Estimates, from a fitted model

Columns: ML-estimated formation enthalpy [eV/atom]; ML-estimated thermal conductivity λ [W/m·K]; ML-estimated bulk modulus B [GPa]; ML-estimated Debye temperature [K]; ML-estimated highest optical phonon frequency [cm⁻¹]
LiLaF4: -4.07 4.14 77 372 447
Rb2CsBiCl6: -1.76 0.381 14.7 144 263
Sb3Rh2Br15: -0.63 0.58 13.3 129 249
Hf2H7: -0.31 24.9 122 455 1591
Zr0.81Se1.2S0.8 [P-3m1, No. 164]: -1.57 3.95 42.1 243 360
SiIn: 0.08 14.9 59 259 330
V4Sb3: -0.25 3.72 73 263 293
Lu3YO6: -3.91 7.6 154 401 635
MnCF3: -2.20 2.55 62 390 1109
Ti0.95Co0.05N0.56: -1.48 13.6 215 619 608
KNiCl2: -1.40 1.69 22.2 212 294
EuIr2: -0.58 11.0 174 216 183
DyBI6: -0.80 0.74 11.3 102 561
CsAlH4: -0.31 2.22 9.1 189 1809
AuPb [P6/mmm, No. 191]: -0.11 42.6 66 125 128
Na2TiO3: -2.68 2.85 65 469 766